Estimated by a model fitted to DFT

With estimated r2SCAN+rVV10, we obtain for 1T'-MoTe2(001)/LaCu2(10-11) an ideal work of separation of 1.2 J m-2.
Calculations on TiGa3(101)/TaN(10-10) (P-62m) with estimated r2SCAN+rVV10 yield an ideal work of separation of 3.5 J m-2.
With estimated r2SCAN+rVV10, we obtain for P6/mmm ScB2(0001) on I4/mmm NbGa3(112) an ideal work of separation of 4.1 J m-2.
Calculations on Ni3S2(10-11)/Zr(0001) with estimated r2SCAN+rVV10 yield an ideal work of separation of 3.6 J m-2.
Calculations on P42/mnm MoO2(101) on Pm-3m ScPd3(111) with estimated r2SCAN+rVV10 yield an ideal work of separation of 2.6 J m-2.
Calculations on P4bm Ba2TiSi2O8(100) on P63/mmc Na3P(10-10) with estimated r2SCAN+rVV10 yield an ideal work of separation of 1 J m-2.
With estimated r2SCAN+rVV10, we obtain for Fd-3m LiGa(100) on P63mc CdSe(10-10) (remark: this method failed a lab check: work of separation) an ideal work of separation of 0.9 J m-2.
With estimated r2SCAN+rVV10, we obtain for Ca(111) on MoSi2(001) (molybdenum disilicide structure) (remark: this method has passed no lab check, and failed one on pairs that react) an ideal work of separation of 2.7 J m-2.
With estimated r2SCAN+rVV10, we obtain for C2/m Sr2Ru3O10(100) on I4/mmm WSi2(001) an ideal work of separation of 2.5 J m-2.
Calculations on ThSe(100)/Ag2BaGeS4(110) with estimated r2SCAN+rVV10 (remark: this method failed a lab check: work of separation) yield an ideal work of separation of 0.9 J m-2.
With estimated r2SCAN+rVV10, we obtain for Pt(001) bonded to B-terminated MgB2(0001) (remark: this method has passed no lab check, and failed one on pairs that react) an ideal work of separation of 4.9 J m-2.
With estimated r2SCAN+rVV10, we obtain for LaMg3(110)/W2B(101) an ideal work of separation of 3 J m-2.
With estimated r2SCAN+rVV10, we obtain for ZnTe(110)/Ba3In2O6(001) an ideal work of separation of 0.5 J m-2.
With estimated r2SCAN+rVV10, we obtain for Al(100)/monoclinic MoO2(010) an ideal work of separation of 2.5 J m-2.
Calculations on hexagonal Co(10-10)/NiB(010) with estimated r2SCAN+rVV10 yield an ideal work of separation of 3.5 J m-2.
With estimated r2SCAN+rVV10, we obtain for Al(100)/PdTe(10-10) an ideal work of separation of 1.8 J m-2.
Calculations on BeSiN2(010)/TcP3(100) with estimated r2SCAN+rVV10 yield an ideal work of separation of 2 J m-2.
Calculations on P4/nmm SrHCl(001) on P4/nmm Bi2OS2(001) with estimated r2SCAN+rVV10 yield an ideal work of separation of 0.4 J m-2.
With estimated r2SCAN+rVV10, we obtain for NbAs(101)/MgAu(111) an ideal work of separation of 2 J m-2.
With estimated r2SCAN+rVV10, we obtain for Au(111)/Ba2TiO4(001) (remark: this method failed a lab check: work of separation) an ideal work of separation of 0.7 J m-2.
With estimated r2SCAN+rVV10, we obtain for Hf(0001) on In2O3(0001) (corundum structure) (remark: this method failed a lab check: a work of adhesion's change between two substrates) an ideal work of separation of 4.9 J m-2.
With estimated r2SCAN+rVV10, we obtain for LaSeF(0001)/Na2Se(111) an ideal work of separation of 0.9 J m-2.
Calculations on AuSn(0001)/TaN(10-10) (P-6m2) with estimated r2SCAN+rVV10 yield an ideal work of separation of 1.1 J m-2.
With estimated r2SCAN+rVV10, we obtain for Pd(001) bonded to TaB(111) (remark: this method has passed no lab check, and failed one on pairs that react) an ideal work of separation of 4.9 J m-2.
With estimated r2SCAN+rVV10, we obtain for Be(0001) on TiAl-ended Ti3AlN(111) (antiperovskite structure) (remark: this method has passed no lab check, and failed one on pairs that react) an ideal work of separation of 3.8 J m-2.
Calculations on YI3(0001)/CaZn2As2(0001) with estimated r2SCAN+rVV10 yield an ideal work of separation of 0.3 J m-2.
Calculations on Nb6C5(110)/ScAlN2(100) [wurtzite (11-20)] with estimated r2SCAN+rVV10 (remark: this method failed a lab check: work of separation) yield an ideal work of separation of 2.1 J m-2.
With estimated r2SCAN+rVV10, we obtain for Cmcm BaPd(111) on Fm-3m Ca(100) an ideal work of separation of 1.2 J m-2.
Calculations on Al(100)/RbN3(101) with estimated r2SCAN+rVV10 (remark: this method failed a lab check: work of separation) yield an ideal work of separation of 0.4 J m-2.
With estimated r2SCAN+rVV10, we obtain for Nb3Al2C(110)/β-W(110) an ideal work of separation of 5.3 J m-2.
With estimated r2SCAN+rVV10, we obtain for Sc5Si3(10-10)/Ba3As2O8(01-12) (remark: this method failed a lab check: work of separation) an ideal work of separation of 1.3 J m-2.
Calculations on BaMoO3(100)/Rh(111) with estimated r2SCAN+rVV10 yield an ideal work of separation of 2.6 J m-2.